Compound  Symmetry  System  Functional  Result
Ba3Al4Ga2Ge3N12  I-42m  (101) surface, from the bulk band edges  ML-r²SCAN  ionization potential 3.86 eV
(20-3) Sc6Ni5 surface  C2/m  -  ML-RPBE  adsorption energy of N by RPBE -1.95 eV